Estimates, from a fitted model

# ML-estimated band gap energy [eV]; ML-estimated Debye θ [K]; ML-estimated thermal conductivity [W/(m K)]; ML-estimated rigidity [GPa]; ML-estimated bulk modulus [GPa]
Ga1.99Hf0.01O3 | 5.0 559 12.3 81 186
TlPd5F11 | 2.3 231 2.31 19.5 72
Cs3La3MgCd3Te10 | 2.0 135 0.53 10.6 18.3
Li5AlSi3Se10 | 2.9 246 1.44 15.9 32.3
Na2.91Cs0.09N | 1.0 254 3.58 8.5 20.1
Sr2RuO3F2 | 1.1 366 2.86 43.7 99
Rb1.04Cs0.96PdCl4I2 | 1.5 129 0.61 6.4 13.9
Sm1.281Eu0.549Ta15O32 | 0.38 404 2.96 78 173
MoSe0.98O1.02 | 1.4 319 20.6 46.0 69
Fe0.3Hg0.7CuSe2 | 0.62 184 1.17 19.2 62
CsSiSbSe2O10 | 4.2 299 2.05 24.8 35.6
K0.08Rb1.92IrF6 | 2.1 196 1.45 12.1 24.6
CdNa2GeS4 | 2.9 236 1.52 12.4 33.9
KTm7S11 | 2.3 263 1.93 30.4 66
YBiSeO2 | 1.2 252 1.81 35.8 83
orthorhombic BiO3Sm [Pnma] | 2.7 292 1.27 44.3 95
Si2Ag6Hg2Se9 | 1.3 158 0.255 13.4 46.4
Sb4Cu9S15 | 0.8 272 2.26 23.5 63
Li3GaP2 [P21/c] | 2.2 494 5.4 40.3 47.2
CuSi1.7Cr0.3O5 | 3.1 511 4.51 44.3 81
Zr0.986Ti0.014S1.51Se0.49 | 1.5 259 5.3 25.4 38.0
Li4NBr | 2.7 452 2.35 29.4 38.2
Nd6Ni3SnO13 | 3.1 377 1.86 62 138
Co3BiSeCl7 | 2.3 179 0.76 10.6 22.7
In0.21Ga0.79AgSe2 | 1.7 192 0.65 16.5 50
KCdF2.82I0.18 | 5.6 279 1.76 20.9 53
Ba3Dy2As4Se16 | 1.6 183 0.63 14.6 28.2
La0.75Tb0.25In3S6 | 1.3 270 0.89 28.1 69
Na2Sr3Ge6O16 | 4.8 411 2.03 38.2 78
Sr3Bi4S9 | 1.1 222 0.86 25.4 45.1
BaSr3Sb2O | 1.2 223 0.96 25.7 41.4
monoclinic Li0.45Na0.05CoO2 [C2/c] | 1.1 453 5.9 46.7 114